- amorphous SnO$_{2}$-Ga$_{2}$O$_{3}$-ZnO (molar ratio 73.4:18.3:8.3): ML-r2SCAN (remark: a learned potential made the glass) low-frequency dielectric constant 14
- amorphous As26Ge20Al54: ML-r2SCAN (remark: a learned potential made the glass) low-frequency dielectric constant 15
- amorphous Si$_{0.49}$C$_{0.34}$H$_{0.17}$ (density 2.535 g/cm³): ML-r2SCAN (remark: a learned potential made the glass) low-frequency dielectric constant 12
- amorphous Mg55Y45 oxynitride with 27% N: ML-r2SCAN (remark: a learned potential made the glass) low-frequency dielectric constant 16
- amorphous HfN$_{1.33}$: ML-r2SCAN (remark: a learned potential made the glass) low-frequency dielectric constant 26
- amorphous WO$_{3}$-ZrO$_{2}$ (molar ratio 71:29): ML-r2SCAN (remark: a learned potential made the glass) low-frequency dielectric constant 12
- amorphous B47N48C5 at 3.114 g/cm³: ML-r2SCAN (remark: a learned potential made the glass) low-frequency dielectric constant 8
- amorphous Zr55Ti32B13 oxide: ML-r2SCAN (remark: a learned potential made the glass) low-frequency dielectric constant 22
- amorphous HfO$_{2}$-Al$_{2}$O$_{3}$-In$_{2}$O$_{3}$ (molar ratio 75.8:17.4:6.8): ML-r2SCAN (remark: a learned potential made the glass) low-frequency dielectric constant 16
- amorphous SiO$_{2}$-HfO$_{2}$ (45 mol% HfO$_{2}$, balance SiO$_{2}$): ML-r2SCAN (remark: a learned potential made the glass) low-frequency dielectric constant 8
- amorphous B$_{0.51}$Si$_{0.26}$Y$_{0.23}$O$_{0.76}$N$_{0.58}$: ML-r2SCAN (remark: a learned potential made the glass) low-frequency dielectric constant 9
- amorphous Ga$_{2}$O$_{3}$-SnO$_{2}$-ZnO-ZrO$_{2}$ (molar ratio 34.2:26.8:24.2:14.8): ML-r2SCAN (remark: a learned potential made the glass) low-frequency dielectric constant 14